Estimated by a model fitted to DFT

I4/mcm Ta2B(101)/Im-3m W(110) was studied in ML-r²SCAN+rVV10, where its interfacial work of separation equals 5.02 J m⁻².

P6/mmm NbB2(11-20)/R-3m BaGeF6(11-20) was studied in ML-r²SCAN+rVV10 (remark: this method failed a lab check: work of separation), where its interfacial work of separation equals 0.51 J m⁻².

Within ML-r²SCAN+rVV10, F-43m BeSe(110)/F-43m BP(110) is found to have an interfacial work of separation of 0.79 J m⁻².

Al(001) on HfO2(001) (baddeleyite structure) was studied in ML-r²SCAN+rVV10 (remark: this method failed a lab check: a work of adhesion's change between two substrates), where its interfacial work of separation equals 1.28 J m⁻².